Sb2Te (0001) on a ZrRu (111) substrate
functional: ML-r2SCAN+rVV10
remark: this method failed a lab check
W_sep: 2.9 J m-2

P-3m1 ZrSe2(0001) on P-31m BaSb2O6(10-12)
functional: ML-r2SCAN+rVV10
remark: this method failed a lab check
W_sep: 0.3 J m-2

LaGaO3 (100) on a TiO2 (101) (I4_1/amd) substrate
functional: ML-r2SCAN+rVV10
remark: this method failed a lab check
W_sep: 1.6 J m-2

Cmcm ScSi(111) on P-4m2 AlInAs2(100) [zincblende (110)]
functional: ML-r2SCAN+rVV10
remark: this method failed a lab check
W_sep: 1.4 J m-2

ThIr5 (0001) on a Sb2Se3 (100) substrate
functional: ML-r2SCAN+rVV10
remark: this method failed a lab check
W_sep: 2.5 J m-2

Ir (111) on a Nb3Au (100) substrate
functional: ML-r2SCAN+rVV10
remark: this method failed a lab check
W_sep: 5.4 J m-2

Ir3Si4 (100) on a Ho2O3 (110) substrate
functional: ML-r2SCAN+rVV10
remark: this method failed a lab check
W_sep: 2.1 J m-2

Ni3Sn4 (001) on a FeS2 (100) substrate
functional: ML-r2SCAN+rVV10
remark: this method failed a lab check
W_sep: 1.3 J m-2

NbTe4 (100) on a tetragonal MoO2 (001) substrate, lattice match 3
functional: ML-r2SCAN+rVV10
remark: this method failed a lab check
W_sep: 0.7 J m-2

CdCl2 (0001) on a Ni2Si (001) substrate
functional: ML-r2SCAN+rVV10
remark: this method failed a lab check
W_sep: 0.4 J m-2

TiO2 (112) (I4_1/amd) on a FeCo (110) substrate
functional: ML-r2SCAN+rVV10
remark: this method failed a lab check
W_sep: 1.8 J m-2

NaMgF3 (101) on a ZnO (11-20) substrate
functional: ML-r2SCAN+rVV10
remark: this method failed a lab check
W_sep: 1.3 J m-2

SiO2 (100) (I-42d) on a Ta2Ni (101) substrate
functional: ML-r2SCAN+rVV10
remark: this method failed a lab check
W_sep: 3.3 J m-2

P63/mmc Cr2AlC(0001) on C2221 Y3TaO7(010)
functional: ML-r2SCAN+rVV10
remark: this method failed a lab check
W_sep: 1.5 J m-2

Fm-3m HfN(100) on I41md NbP(001)
functional: ML-r2SCAN+rVV10
remark: this method failed a lab check
W_sep: 3.2 J m-2

SrMoO4 (001) on a TaN (10-10) (P-6m2) substrate
functional: ML-r2SCAN+rVV10
remark: this method failed a lab check
W_sep: 0.9 J m-2

V (100) on a BaMg2Sb2 (10-11) substrate
functional: ML-r2SCAN+rVV10
remark: this method failed a lab check
W_sep: 1.5 J m-2

Nb2O5 (001) on a PdGe (101) substrate
functional: ML-r2SCAN+rVV10
remark: this method failed a lab check
W_sep: 0.8 J m-2

R-3m CdCl2(0001) on P4/mmm CoPt(001)
functional: ML-r2SCAN+rVV10
remark: this method failed a lab check
W_sep: 0.6 J m-2

Fm-3m Pt(111) on P213 RhSi(110)
functional: ML-r2SCAN+rVV10
remark: this method failed a lab check
W_sep: 4.0 J m-2

P-3m1 Co2AlSi2(01-11) on Fm-3m PbSe(111)
functional: ML-r2SCAN+rVV10
remark: this method failed a lab check
W_sep: 0.7 J m-2

P-3m1 ZrS2(0001) on Pm-3m TiRu(110)
functional: ML-r2SCAN+rVV10
remark: this method failed a lab check
W_sep: 2.1 J m-2

MnIr (112) on a TiS2 (0001) substrate
functional: ML-r2SCAN+rVV10
remark: this method failed a lab check
W_sep: 1.9 J m-2

RuP2 (010) on a tetragonal ZrO2 (101) substrate
functional: ML-r2SCAN+rVV10
remark: this method failed a lab check
W_sep: 1.1 J m-2

Sb (0001) on a CdZnTe2 (112) [zincblende (110)] substrate
functional: ML-r2SCAN+rVV10
remark: this method failed a lab check
W_sep: 0.3 J m-2

Au (111) on a Nb3Si2 (110) substrate
functional: ML-r2SCAN+rVV10
remark: this method failed a lab check
W_sep: 3.5 J m-2

Cu3Sn (001) on a TeO2 (101) substrate
functional: ML-r2SCAN+rVV10
remark: this method failed a lab check
W_sep: 0.6 J m-2

MgSc2S4 (110) on a Ba3V2O8 (0001) substrate
functional: ML-r2SCAN+rVV10
remark: this method failed a lab check
W_sep: 0.7 J m-2

Pca21 CoAsS(120) on Pmn21 Cu2MgSiSe4(010)
functional: ML-r2SCAN+rVV10
remark: this method failed a lab check
W_sep: 0.7 J m-2

rhombohedral Ga2O3 (0001) on a 1T'-MoTe2 (001) substrate
functional: ML-r2SCAN+rVV10
remark: this method failed a lab check
W_sep: 0.5 J m-2

Fm-3m NaCl(100) on F-43m CdTe(111)A, fit 4
functional: ML-r2SCAN+rVV10
remark: this method failed a lab check
W_sep: 0.3 J m-2

Pbcm CaNb2O4(010) on I4/mmm WSi2(110)
functional: ML-r2SCAN+rVV10
remark: this method failed a lab check
W_sep: 1.3 J m-2